Machine-learning estimates, not calculations

With ML-predicted DFT-HSE06, we obtain for a Sr–Li defect pair (Sr_Hf–Li_Hf) in monoclinic hafnium dioxide an association energy ((Li_Hf-Sr_Hf)[−1] formed from Li_Hf[−1] + Sr_Hf[0], positive means attraction) of 1.85 eV.
Calculations on a P–Be defect pair (P_Al–Be_Al) in AlN (aluminum nitride) with estimated DFT-HSE06 yield an association energy (neutral pair from neutral constituents, positive means attraction) of 3.32 eV.